formula  functional  remark  metal gate effective work function [eV]
HfO₂–MgTi interface  ML-r²SCAN  a learned potential made the glass; this method failed a lab check  3.34